* P2/c ScNbO4(110) on Pnma SrH2(100): ML-r2SCAN+rVV10 with HSE06 band edges valence band offset (ScNbO4 relative to SrH2) -2.13 eV
* ScIr2Al(210) surface [#225]: ML-r2SCAN electron work function 3.86 eV
* a-ZrO2 with a largely disordered Sc3Zr overlayer, with 7 O/nm² at the interface: ML-r2SCAN (remark: a learned potential made the glass; this method failed a lab check) effective gate work function φm,eff 3.46 eV
* aluminium tantalate [#15]: ML-r2SCAN αV/3 at 300 K 5.3 ppm/°C
* Sr4ZnO5 [#31]: ML-HSE06 estimated Eg 3.62 eV
* ZnRhAlO4 [Cmcm], (110) surface, from the bulk band edges: ML-HSE06 ionization potential (IP) 5.91 eV
* LiSc2NaMg8S12 [#5], temperature: 300: ML-r2SCAN κL (avg., isotopically pure, 300 K, r2SCAN-BTE) 4.3 W/mK
* SrCaMnGaO5 [C2]: ML-r2SCAN+U and HSE06 static dielectric constant κ 13.9
* SiGe (Ge fraction 0.25)/SiGe (Ge fraction 0.34375) heterojunction, pseudomorphic on GaAs(110): ML-HSE06 + spin-orbit coupling (remark: this method failed a lab check) valence band offset (Si0.75Ge0.25 relative to Si0.65625Ge0.34375) -0.05 eV
* amorphous Ta64Fe28Y8 oxide: ML-r2SCAN+rVV10 (remark: a learned potential made the glass) elastic modulus 92 GPa
* ScSi on top of InGaAs2 (001): ML-r2SCAN interfacial energy -0.30 J/m^2
* TaSn2 on top of BAs (001): ML-r2SCAN with HSE06 band edges (remark: this method failed a lab check) n-type SBH 1.31 eV